Estimates, from a fitted model

# ML-estimated energy gap [electron volts]; ML-estimated thermal expansion coefficient α [10⁻⁶/K]; ML-estimated melting temperature T_m [kelvin]; ML-estimated modulus of elasticity [GPa]; ML-estimated bulk modulus [gigapascals]
InP0.74Sb0.26 is 0.9 5.0 1095 75 62
LiNaTe2Zn is 2.1 25.9 1024 30.1 26.9
neodymium orthoantimonate (NdSbO4) is 4.0 7.7 1990 161 145
SbSe6Sr2Tl is 1.4 16.9 980 40.3 33.9
Ba2AlSbSe5 is 2.1 14.1 1226 50 39.2
CdTe4Yb2 is 1.1 10.2 1340 38.8 42.0
Al0.99CuGa0.01O2 is 3.5 7.3 1935 215 195
P21/c Ag0.85Na0.15YSiSe4 is 2.1 12.5 1186 55 44.4
AlP5Se6S4 is 2.2 19.3 646 22.0 15.0
Cu0.4Ag0.6I is 2.9 14.7 730 24.7 27.9
CuGa7Nd3Se19Zn3 is 2.1 10.2 1257 62 48.0
GdO2Tl is 2.7 12.3 1681 89 83
BaCuFeLuS5 is 0.9 12.8 1350 68 56
C2/c AlS2Tl is 2.7 13.9 1095 33.7 28.2
AlBr7S is 2.6 32.0 357 11.9 8.1
Cr2Mn6P10Sr3 is 0.11 14.3 1535 123 76
S0.05Te0.95Se2 is 1.3 26.9 590 32.7 18.7
TlCu0.1Ag0.9Te is 0.61 24.3 798 30.7 33.8
Fm-3m Ge2Sb2Te4.9S0.1 is 0.52 17.9 747 49.7 38.3
Ba3MgO9P2 is 6.9 13.8 1726 117 90
R-3 CdSbSe3 is 1.4 13.9 884 38.9 34.6
K3Ni2AsS11 is 1.6 25.9 854 30.5 22.3
Tl4Cd0.8Pd0.2I6 is 2.3 30.2 642 19.7 15.6
Sn0.75Ti0.25Te2 is 0.20 16.4 918 41.1 28.7
Ag2EuS4Sn is 1.9 12.4 1187 43.7 42.2
rubidium tetrachloropalladate(II) (Rb2PdCl4) (P4/mmm) is 2.0 43.8 751 18.1 13.5
H1.24Cl0.76 is 8.2 39.7 156 7.7 5.2
Ca1.9B0.1Mo3O8 is 1.3 8.8 1726 154 134
Cs3Sb4P3Pb7O26 is 3.3 12.9 1270 65 49.0
In0.42Ga0.58As is 0.8 6.0 1226 90 67
InV4S0.02Se7.98 is 0.17 11.4 1388 84 79
KLu7S11 is 2.4 9.4 1935 76 65